Estimates, from a fitted model

Columns: ML-estimated band gap [electron-volts]; ML-estimated thermal conductivity [W/(m K)]; ML-estimated Debye characteristic temperature [K]; ML-estimated melting point [K]; ML-estimated volume per atom V₀ [Å³ per atom]
Zn₀.₉₃₀₆Cd₀.₀₀₉₄Sc₀.₀₁Al₀.₀₅O: 3.37 12.2 430 1928 12.02
Sn₀.₁Si₀.₉ (No. 227): 0.91 26.0 510 1379 21.2
AgP₃H₂O₉: 4.44 1.47 320 671 12.31
BeHg₃(OF₂)₂: 3.14 1.20 180 805 13.93
Ag₂ClLuO₂: 2.77 1.17 200 1254 16.78
BiI₀.₆Br₀.₄ (No. 12): 0.15 0.62 110 635 36.6
silver hexacyanoferrate(III): 4.07 1.39 210 572 16.75
ScO₄N (No. 13): 4.28 3.85 410 965 11.48